The following values are all machine-learning estimates of the named functional's results, rather than calculations or measurements. Some random noise has been added.

Here the interfacial segregation energy for one N atom in place of a host Ge atom located at the Ge(001)/NbN (rock salt) boundary (remark: an idealized interface) is given by ML-predicted r²SCAN as -1.67 eV.
ML-predicted r²SCAN+rVV10 relaxed adhesion energy (work per area to split the interface, minimized over which surface keeps the impurity) for Bi(0001) on Ti-terminated TiB2(0001) with S at 1.71 monolayer coverage where the two meet (remark: this method has passed no lab check, and failed one on pairs that react): 0.7 J/m^2.
Using ML-predicted HSE06, we find that the E_b for neutral pair from neutral constituents (positive = bound) for the fluorine-vacancy pair (F(Ge)–V(Ge)) in zinc blende Si0.5Ge0.5 (F-43m, alloy with ordered site occupancy) is 1.64 eV.
If ML-predicted r²SCAN+rVV10 is used for the Sn(100)-on-LiNbO3(11-20) interface carrying an amount of H equivalent to 2/3 ML (remark: this method failed a lab check: a work of adhesion's change between two substrates), the resulting relaxed separation work is 0.41 J/m^2.
Using ML-predicted r²SCAN, we find that the relaxed interfacial work of separation for an overlayer of Ag(111) on Mo5Si3(101) with 0.40 ML of Mg at the buried interface (remark: not checked against measurements) is 1.9 J/m^2.
For the Sb-on-Ge substitution in the interfacial region of Na/Ge(111) (remark: an idealized interface), the minimum segregation energy (interface minus semiconductor interior, at the most favourable site) at the ML-predicted r²SCAN level of theory is about -1.39 eV.
Using ML-predicted r²SCAN, we find that the segregation energy (minimum dopant energy over interface sites minus its energy within the semiconductor) for Ge occupying one Si site at the NbGe2/Si(110) interface (remark: an idealized interface) is -0.07 eV.
Here the binding energy (positive if they attract) (between neutral defects) for a Se atom occupying an As lattice site next to a Pd interstitial (Se_As–Pd_i) in CuAu-type InGaAs2 (ordered alloy structure) is given by ML-predicted HSE06 as about 0.2 eV.
In this work, the dopant segregation energy (positive if the dopant prefers the semiconductor interior to every interface site) for IrSi (MnP type) on SiGe(110) with the S-on-Si substitution at the interface (remark: an idealized interface) at the ML-predicted r²SCAN level is -2.45 eV.
The predicted separation energy per unit area (after relaxation, impurity kept on the side that minimizes the energy) for an overlayer of Zn(0001) on C-terminated WC(0001) with 13.7 atoms of H per square nanometre at the buried interface (remark: this method has passed no lab check, and failed one on pairs that react), using ML-predicted r²SCAN+rVV10, is about 0.4 J/m^2.
If ML-predicted r²SCAN is used for a single Mg atom replacing Ge placed at the V3Ir-on-Ge(001) interface (remark: an idealized interface), the resulting segregation energy (energy change on moving the dopant from inside the semiconductor to its most stable interface site) is -1.80 eV.
The ML-predicted HSE06 prediction for the binding energy (positive if they attract) (between neutral defects) of As on O's site next to Zn on Ga's site in β-Ga2O3 (C2/m) is 0.9 eV.
Result for the Cd–vacancy complex (Cd_Ga–Vac_Ga) in gallium phosphide (GaP), ML-predicted HSE06 level, binding energy (energy cost of separating the pair) for neutral defects: about 0.77 eV.
Turning to ZnO(10-10) coated with Pd(001), with N at a coverage of 0.45 ML at the boundary (remark: this method failed a lab check: a work of adhesion's change between two substrates), the ML-predicted r²SCAN+rVV10 film-substrate work of separation (including relaxation, with the impurity remaining on the surface where it is more stable) amounts to about 1.1 J/m^2.
In this work, the binding energy (positive if they attract) (between neutral defects) for a H–Zr defect pair (H_O–Zr_i) in alpha-Al2O3 (R-3c) at the ML-predicted HSE06 level is about 2.3 eV.
This section concerns the complex formed by a rhenium substitutional and a sulfur interstitial (Re_{Si}–S_{i}) in Si-I, whose binding energy (positive if they attract) (between neutral defects) in ML-predicted HSE06 is about 0.95 eV.
